{"formula": "rhombohedral Fe₂InO₆Sc", "sg": "R3̄", "case": "300 K", "xc": "ML-DFT-r2SCAN", "isotopically pure κ_ph [W/(m K)]": 9.6}
{"formula": "trigonal Al₂Mg₂STe₄", "sg": "P3̄m1", "xc": "ML-DFT-r2SCAN", "ion-clamped dielectric constant (r²SCAN)": 6.51}
{"formula": "crystalline IrNb on amorphous HfO2", "xc": "ML-DFT-r2SCAN", "remark": "a learned potential made the glass", "unrelaxed work of separation [J/m²]": 3.78}
{"formula": "Co(101̄0)/1L PtS₂ contact", "xc": "ML-r2SCAN+rVV10", "unrelaxed work of separation W_sep [J/m²]": 2.06}
{"formula": "Sb(011̄2)/1L GaTe contact", "xc": "ML-r2SCAN+rVV10", "unrelaxed work of separation W_sep [J/m²]": 0.29}
{"formula": "Cd0.9375Mg0.0625S0.1875Se0.6875Te0.125/InAs0.8125P0.1875 on Zn0.52Cd0.48Se(110)", "xc": "ML-HSE06 + SOC", "remark": "this method failed a lab check", "electron barrier from Cd₀.₉₃₇₅Mg₀.₀₆₂₅S₀.₁₈₇₅Se₀.₆₈₇₅Te₀.₁₂₅ into InAs₀.₈₁₂₅P₀.₁₈₇₅ [eV]": -0.14}
{"formula": "LaAl₀.₅Sc₀.₅O₃/NaSbO₃ heterostructure, (001) orientation, at the in-plane lattice constant of SrGeO₃", "xc": "an ML model of a dielectric-dependent hybrid + SOC", "remark": "this method failed a lab check", "electron barrier from LaAl₀.₅Sc₀.₅O₃ into NaSbO₃ [eV]": -3.32}
{"formula": "Rb4PbO4", "sg": "P-1", "case": "(101) surface", "xc": "ML-DFT-r2SCAN", "valence band maximum below the vacuum level [eV]": 3.29}
{"formula": "tetragonal AlNiO₆Te", "sg": "P4₂nm", "xc": "ML-r2SCAN+U", "m_e* [m0]": 4.2}
{"formula": "monoclinic Mg₂Y₃YbZn₃", "sg": "P2/c", "xc": "ML-DFT-r2SCAN", "formation energy [eV atom⁻¹]": -0.26}
{"formula": "tetragonal Hf₂La₃N₆", "sg": "I4/mmm", "xc": "ML-DFT-r2SCAN", "average linear thermal expansion coefficient at 300 K [ppm/K]": 8.5}
{"formula": "Zr₃Si₂/InGaAs₂(001) metal-semiconductor junction", "xc": "ML-r2SCAN with HSE06 band edges", "remark": "this method failed a lab check", "Schottky barrier Φ_n [eV]": -0.08}